Surrogate-model predictions

A Cd dopant on a Ga site paired with a Si dopant on a P site in cubic GaP was studied in ML-HSE06 (remark: shallow levels aren't counted), where its (0/1-) defect level above the top of the valence band equals 0.2 eV.

Al on C's site next to Nb on C's site in C (space group Fd-3m) was studied in surrogate HSE06 (remark: shallow levels aren't counted), where its (2+/1+) defect level above the top of the valence band equals 0.89 eV.